Crystal & Space group & System & Functional & Remark & (1+/0) level relative to the valence band maximum [eV] \\
\hline
Ag$_{10}$Si$_{4}$O$_{13}$ & P$\bar{1}$ & Bi substituting for Si (Bi$_{\mathrm{Si}}$) & ML-HSE06 & further charges may be stable & 0.75 \\